## CaTiCdSe4 (Immm, orthorhombic)
ML-r2SCAN results
ħω_p: 0.69 eV

## V2C on top of BeTe (001)
ML-r²SCAN with HSE06 band edges results
remark: this method failed a lab check
n-type barrier height: 1.90 eV

## PrNiB4 (I4/mmm), (112) surface
ML-r2SCAN results
r²SCAN adsorption energy of H: -1.02 eV

## Ag5Zn(0001) surface (P-62m, hexagonal)
ML-r2SCAN results
γ_surf: 0.91 J/m^2

## YNiHf2N4 (Fm-3m)
ML-r2SCAN results
B0: 216 GPa

## cubic YMg (111) on top of orthorhombic SiS2 (100), lattice match 3
ML-r²SCAN+rVV10 with HSE06 band edges results
remark: this method failed a lab check
n-type barrier height: 1.33 eV

## BaSr4Ca3Ge8N16 (I-4, tetragonal)
ML-HSE06 results
ε∞: 4.81

## CuCdAlTe3 (Cm), V on Cu's site
ML-HSE06 results
remark: further charges may be stable
donor level (+/0) above Ev: 1.23 eV

## tetragonal Bi2O2Te (103) deposited on orthorhombic SrSnO3 (010)
ML-r²SCAN+rVV10 with HSE06 band edges results
valence-band offset (Bi2O2Te minus SrSnO3): 2.53 eV

## BaPd2Pt6HgGa8 (P1, triclinic)
ML-PBEsol results
predicted bandgap: 0.00 eV

## Ca–Hf–O glass (21 at.% Ca, 19.4 at.% Hf and 59.7 at.% O)
ML-r²SCAN+rVV10 results
remark: a learned potential made the glass
elastic modulus (E): 100 GPa

## MgRh3Al2 (P4/mmm)
ML-r2SCAN results
B0: 181 GPa